Machine-learning estimates, not calculations

alpha-Al2O3, complex formed by hafnium at the aluminum position and an interstitial copper atom | ML-estimated HSE06 | binding energy (positive if they attract) (Hf_Al(-1) + Cu_i(-1) → Hf_Al–Cu_i(-2)) 1.55 eV
β-Ga2O3 in C2/m, Cd on Ga's site next to a vacancy of Ga | ML-HSE06 | binding energy (positive if they attract) (Cd_Ga(-1) + v_Ga(+1) → Cd_Ga–v_Ga(0)) 0.41 eV